Machine-learning estimates, not calculations

Task: estimate the surrogate HSE06 result for F on O's site next to Lu on Hf's site in HfO2 in Pca21.
Answer: E$_b$ (F$_{\mathrm{O}}^{-}$ + Lu$_{\mathrm{Hf}}^{-}$ → (F$_{\mathrm{O}}$–Lu$_{\mathrm{Hf}}$)$^{2-}$, energy released on pairing) 0.22 eV

Task: estimate the surrogate HSE06 result for a pair made of an yttrium dopant on an aluminum site and a sulfur dopant on an oxygen site (YAl–SO) in corundum (alumina).
Answer: E$_b$ (S$_{\mathrm{O}}^{0}$ + Y$_{\mathrm{Al}}^{0}$ → (S$_{\mathrm{O}}$–Y$_{\mathrm{Al}}$)$^{0}$, energy released on pairing) 0.15 eV